{"compound": "Sr0.5Pb0.5Zr0.25Ge0.75O3/PbTiO3 on GdScO3(001)", "method": "an ML model of a dielectric-dependent hybrid + spin-orbit coupling", "remark": "this method failed a lab check", "ΔEc (PbTiO3 relative to Sr0.5Pb0.5Zr0.25Ge0.75O3) [eV]": -0.86}
{"compound": "Sr0.5Pb0.5Zr0.75Sn0.25O3/Ba0.5Sr0.5HfO3 heterojunction (substrate: SrSnO3(001))", "method": "an ML model of a dielectric-dependent hybrid + spin-orbit coupling", "remark": "this method failed a lab check", "ΔEc (Ba0.5Sr0.5HfO3 relative to Sr0.5Pb0.5Zr0.75Sn0.25O3) [eV]": 0.51}